Estimates, from a fitted model

For each compound: ML-estimated mean atomic volume [Å³ per atom]; ML-estimated total thermal conductivity [W/(m K)]; ML-estimated shear modulus [gigapascals]
As2Se2F3: 21.3 1.15 8.1
Eu5Sn2.97Ge0.03S12: 24.0 1.27 23.1
Mn6CaGeO12: 10.28 3.24 74
La2Na3C4O12F: 12.13 1.53 31.0
CoLi2O2: 9.53 4.85 45.2
Tb2Al6Si4Cu: 19.10 25.3 45.4
SrCu1.61Zn0.14P2: 18.03 7.7 46.6
Al3NbNa4P6O24: 12.28 2.42 38.5
Cu8K3Te6: 23.9 3.70 14.6
Sm0.94Si2Mg2.06: 20.7 10.8 50.1
Li2La2Ga2O7: 11.93 2.34 63
Na2Se3Mo3O16: 14.11 1.64 23.0
Ba18.5Sr0.5In9N9: 31.1 1.00 16.1
Ag2FePO4F: 12.73 1.11 23.6
Sn3P2H16C6O10F: 10.83 0.97 9.5
RbAuTe2O8: 15.11 2.69 30.4
Sc3Ge4Ir: 17.94 9.7 63
PbLi3Br5: 26.1 0.50 9.6
Sr3Si0.19Ge0.81O: 25.9 0.85 33.2
SmP2O11F9: 15.45 1.44 8.0
YbB2IO4: 14.51 5.0 33.6
LaGePt2: 20.1 10.7 36.5
Ba4BrClO4: 24.2 1.38 20.9
Fe2Ge6H7B3O6: 13.31 2.98 17.8
CoPH16CO10: 8.70 1.42 12.4
Cs3Bi2F9: 20.8 0.57 11.7
Pd3Al2Ba: 19.24 23.9 36.9
DyBAu3: 16.84 20.5 37.7
CuGeIrSe4: 20.7 1.70 31.9
As4KO8Y: 16.42 1.64 19.1
Pt2Al5Zr: 15.82 18.1 80
CeTi0.16Al1.84: 22.1 4.67 43.7